Estimates, from a fitted model

For each compound: ML-estimated energy gap [eV]; ML-estimated heat conductivity [W/(m K)]; ML-estimated ΔH_f [eV/atom]; ML-estimated bulk modulus K [GPa]
K2BaSiSe5: 2.78 0.63 -1.4 20.8
BiOBr₀.₂₆Cl₀.₇₄: 3.04 0.93 -1.3 52
Nb1.8Pt1.2Br8: 1.08 0.79 -0.9 15.6
Eu6ZrTi6S7O20: 1.84 2.66 -2.9 119
Li₃CBrO₄: 5.57 1.72 -1.8 37.7
In₄Si₃O₁₂: 4.72 5.9 -2.5 163
CaMoN2: 1.10 25.9 -1.1 224
cubic IrCs₂I₆ (Fm3̄m): 1.45 0.57 -0.9 12.4